Surrogate-model predictions

According to ML-r²SCAN+rVV10, P6/mmm YSi$_{2}$(10$\bar{1}$0) on top of P2$_{1}$/c Ag$_{2}$SiS$_{3}$(001) (remark: this method failed a lab check: work of separation) has a work of separation of 0.64 J/m².

According to ML-r²SCAN+rVV10, P42/mnm IrO2(100) on Cc Cu2GeS3(010) (remark: this method failed a lab check: work of separation) has a work of separation of 1.69 J/m².

At the ML-r²SCAN+rVV10 level, I4$_{1}$/amd YSi$_{2}$(001) on top of P$\bar{4}$m2 AlInP$_{2}$(100) [zincblende (110)] (remark: this method failed a lab check: work of separation) shows a work of separation of 1.03 J/m².

According to ML-r²SCAN+rVV10, Hf(0001) on Mn5Si3-type Ti$_{5}$Si$_{3}$(10$\bar{1}$0) (remark: this method has passed no lab check, and failed one on pairs that react) has a work of separation of 4.02 J/m².

According to ML-r²SCAN+rVV10, Li(110) on Ca-terminated orthorhombic perovskite-type CaTiO$_{3}$(010) (remark: this method failed a lab check: a work of adhesion's change between two substrates) has a work of separation of 1.02 J/m².

According to ML-r²SCAN+rVV10, P4$_{2}$/mnm V$_{8}$N(100) on top of Fm$\bar{3}$m Rb$_{2}$Te(110) (remark: this method failed a lab check: work of separation) has a work of separation of 1.14 J/m².

At the ML-r²SCAN+rVV10 level, Pnma K$_{2}$SO$_{4}$(001) on top of Pnma SrTa$_{2}$O$_{6}$(100) shows a work of separation of 0.84 J/m².

According to ML-r²SCAN+rVV10, I4/mmm TiAl$_{3}$(101) on top of Fm$\bar{3}$m K$_{2}$Pt(111) (remark: this method failed a lab check: work of separation) has a work of separation of 1.89 J/m².